Output of a DFT surrogate for possibly hypothetical materials (not calculations):

With ML-r2SCAN+rVV10, we obtain for the WSi2(110) (molybdenum disilicide structure)–Au(001) interface (remark: this method failed a lab check) a work of separation (WoS) of 2.69 J/m2. With ML-r2SCAN+rVV10, we obtain for the Sc2Si2O7(111) (thortveitite structure)–Ni(111) interface (remark: this method failed a lab check) a work of separation (WoS) of 1.10 J/m2. Calculations on the Li2CO3(001) (zabuyelite structure)–Ag(001) interface with ML-r2SCAN+rVV10 (remark: this method failed a lab check) yield a work of separation (WoS) of 0.39 J/m2. Calculations on Sn(100) on Mo5Si3(101) (W5Si3 structure) with ML-r2SCAN+rVV10 (remark: this method failed a lab check) yield a work of separation (WoS) of 2.35 J/m2. With ML-r2SCAN+rVV10, we obtain for Nb(110) on Ti-ended Ti2AlN(0001) (211 MAX structure) (remark: this method failed a lab check) a work of separation (WoS) of 4.80 J/m2. With ML-r2SCAN+rVV10, we obtain for the Ga2O3(0001) (corundum structure)–Nb(110) interface (remark: this method failed a lab check) a work of separation (WoS) of 2.16 J/m2. With ML-r2SCAN+rVV10, we obtain for the CaZrO3(001) (orthorhombic perovskite structure)–Zr(0001) interface (remark: this method failed a lab check) a work of separation (WoS) of 2.15 J/m2. Calculations on the Hf-terminated SrHfO3(010) (orthorhombic perovskite structure)–Ir(111) interface with ML-r2SCAN+rVV10 (remark: this method failed a lab check) yield a work of separation (WoS) of 1.56 J/m2. With ML-r2SCAN+rVV10, we obtain for the TiSi2(111) (C54 structure)–Nb(110) interface (remark: this method failed a lab check) a work of separation (WoS) of 3.99 J/m2. Calculations on the TiSi(210) (FeB structure)–Nb(110) interface with ML-r2SCAN+rVV10 (remark: this method failed a lab check) yield a work of separation (WoS) of 3.80 J/m2. Calculations on the B-terminated ReB2(0001) (rhenium diboride structure)–Ir(111) interface with ML-r2SCAN+rVV10 (remark: this method failed a lab check) yield a work of separation (WoS) of 3.54 J/m2. With ML-r2SCAN+rVV10, we obtain for the Ti-terminated TiB2(0001) (aluminium diboride structure)–Ga(010) interface (remark: this method failed a lab check) a work of separation (WoS) of 3.80 J/m2.